Values estimated by a neural network for real and hypothetical materials (not simulated directly).

At the ML-r2SCAN level, the (010) facet of C3 Eu4 Mg1 P2 (Pnma) shows a *H2O adsorption energy ΔE from r2SCAN of -0.91 eV.

According to ML-RPBE, the (110) facet of Hf1 Ni2 Si1 (Fm-3m) has a DFT (RPBE) adsorption energy for N* of -1.75 eV.

According to an ML model of the study of adsorption in HSE06 (starting from r2SCAN+rVV10's structures), the (110) facet of Hf2 O1 (Pbcn) has a S adsorption energy (HSE06) of -3.44 eV.

At the ML model of the study of adsorption in HSE06 (starting from r2SCAN+rVV10's structures) level, the (201) facet of Cu2 K2 Np1 Te4 (C2/m) shows a C adsorption energy (HSE06) of 4.62 eV.

According to an ML model of the study of adsorption in HSE06+D4 (starting from r2SCAN's structures), the (0001) surface of FeNi7Sn8Ru4 (P-3m1) has an adsorption energy ΔE_H calculated with HSE06+D4 of -0.59 eV.

According to ML-RPBE, the (0001) facet of C5 Rh7 (P3m1) has a DFT (RPBE) adsorption energy for C* of 2.52 eV.

At the ML-r2SCAN level, the (111) facet of Al2 Rh1 (Fm-3m) shows a *CO adsorption energy ΔE from r2SCAN of -1.19 eV.

According to ML-RPBE, the (210) facet of As3 S1 (Pm-3n) has a DFT (RPBE) adsorption energy for H* of -0.02 eV.

According to ML-RPBE, the (01-18) facet of Ag4 Ga1 In3 (R-3m) has a DFT (RPBE) adsorption energy for Cl* of -0.61 eV.

At the ML-RPBE level, the (010) facet of As1 Ge1 In1 S1 (Pca21) shows a DFT (RPBE) adsorption energy for C* of 4.64 eV.

According to ML-r2SCAN, the (001) surface of Si2BSb (I-42d) has a r2SCAN-calculated nitrogen adsorption energy ΔE_N of -0.89 eV.

At the ML-r2SCAN level, the (001) facet of Ag1 Au2 Ba1 Sn1 (I-4m2) shows a r2SCAN-calculated oxygen adsorption energy ΔE_O of -0.16 eV.

According to ML-RPBE, the (101) surface of NiRh2Sn6 (Immm) has a DFT (RPBE) adsorption energy for C* of 3.94 eV.

At the ML-RPBE level, the (001) surface of NbMoGe (Imm2) shows a DFT (RPBE) adsorption energy for H* of -0.60 eV.

At the ML model of the study of adsorption in HSE06 (starting from r2SCAN+rVV10's structures) level, the (110) facet of Bi1 Ga3 Se2 (I4/mmm) shows a S adsorption energy (HSE06) of -0.11 eV.

According to ML-RPBE, the (20-1) facet of Ni1 Pt3 Rh3 (C2/m) has a DFT (RPBE) adsorption energy for N* of 0.01 eV.

At the ML-RPBE level, the (2-11) facet of C12H14N2OS (P-1) shows a DFT (RPBE) adsorption energy for H* of 0.62 eV.

At the ML-RPBE level, the (100) facet of Al1 Pd4 Sn2 (I4/mcm) shows a DFT (RPBE) adsorption energy for H* of 0.02 eV.

At the ML-r2SCAN level, the (111) facet of Cu1 O2 Sr1 (Fd-3m) shows a r2SCAN-calculated hydrogen adsorption energy ΔE_H of -1.44 eV.

At the ML-RPBE level, the (151) facet of Ga18 La10 Sc15 Y2 Zr3 (Cmmm) shows a DFT (RPBE) adsorption energy for C* of 0.91 eV.

At the ML-RPBE level, the (10-10) facet of Cr2 N1 Rh1 (P63/mmc) shows a DFT (RPBE) adsorption energy for H* of -0.47 eV.

At the ML-RPBE level, the (111) surface of FeCoSi (F-43m) shows a ΔE_CO* (RPBE) of -1.58 eV.

According to an ML model of the study of adsorption in HSE06 (starting from r2SCAN's structures), the (131) facet of Ge1 Mn1 Nb1 (Cmcm) has a H adsorption energy (HSE06) of -0.90 eV.

According to ML-RPBE, the (210) surface of MnSc2 (Pnma) has a DFT (RPBE) adsorption energy for O* of -3.22 eV.

At the ML-r2SCAN level, the (100) facet of skutterudite IrSb3 shows a r2SCAN-calculated sulfur adsorption energy ΔE_S of -0.73 eV.

According to ML-r2SCAN, the (001) facet of Al1 Ga1 Rh4 Sr2 (I4/mmm) has a *OOH adsorption energy ΔE from r2SCAN of 2.11 eV.

At the ML-RPBE level, the (100) facet of oxide argyrodite Li6O(PO4)Br shows a DFT (RPBE) adsorption energy for H* of 1.10 eV.

At the ML-RPBE level, the (121) facet of Ni1 O3 Pd1 (Pnma) shows a ΔE_CO* (RPBE) of -1.12 eV.

At the ML model of the study of adsorption in HSE06+D4 (starting from r2SCAN's structures) level, the (11-20) facet of Bi4 In7 Mg4 O24 Tl1 (P3m1) shows an OH adsorption energy (HSE06+D4) of 0.68 eV.

At the ML model of the study of adsorption in HSE06+D4 (starting from r2SCAN+rVV10's structures) level, the (100) facet of Bi1 O1 Sm3 (Pm-3m) shows a CO adsorption energy (HSE06+D4) of -2.44 eV.

According to an ML model of the study of adsorption in HSE06+D4 (starting from r2SCAN's structures), the (110) facet of In1 Ni2 Ta2 (P42/mnm) has an adsorption energy ΔE_O calculated with HSE06+D4 of -2.34 eV.

At the ML-RPBE level, the (110) surface of V8Pd (I4/mmm) shows a ΔE_OH* (RPBE) of -1.75 eV.